Q: What does ML-r²SCAN+U give for Sr2LaV3O9 [C2/m, no. 12]?
A: The predicted smallest direct gap is 0.5 eV.

Q: What does ML-HSE06 give for RbPrCdS3 [Cmcm, no. 63] (remark: 4f levels left out)?
A: The predicted smallest direct gap is 3.5 eV.

Task: estimate the ML-HSE06 result for FrTb(CO3)2 [P21/c] (remark: 4f levels left out).
Answer: predicted smallest direct gap 6.2 eV

Q: What does ML-r²SCAN+U give for NaMg5Cr4Ti5O20(AsO4) [I-4c2, no. 120]?
A: The predicted smallest direct gap is 2.4 eV.

Task: estimate the ML-HSE06 result for LaAl3Te6 [P2/m, no. 10].
Answer: predicted smallest direct gap 1.8 eV

Q: What does ML-HSE06 give for Cd2Sc2PaS6 [C2/m, no. 12]?
A: The predicted smallest direct gap is 1.2 eV.

Task: estimate the ML-HSE06 result for Ba2CaP2 [Ibam].
Answer: predicted smallest direct gap 1.5 eV

Q: What does ML-HSE06 give for Mg3Ga3N5 [P-1, no. 2]?
A: The predicted smallest direct gap is 2.6 eV.

Task: estimate the ML-HSE06 result for IrAsTe [C2221].
Answer: predicted smallest direct gap 1.7 eV

Q: What does ML-r2SCAN give for BAsO3 [P213, no. 198]?
A: The predicted smallest direct gap is 5.5 eV.

Task: estimate the ML-HSE06 result for C14H8Cl2 [P-1, no. 2].
Answer: predicted smallest direct gap 2.7 eV

Q: What does ML-r²SCAN+rVV10 give for Ba5In4Te4S7 [Imm2]?
A: The predicted smallest direct gap is 1.7 eV.